ML estimates for real and hypothetical materials

ML-r2SCAN+rVV10 run on CsAgHgSe₂(201) surface in Cmme finished: surface energy γ = 0.34 J m-2
ML-DFT (r2SCAN) run on RbTaO3 in R3c, (01-15) surface finished: surface energy γ = 0.88 J m-2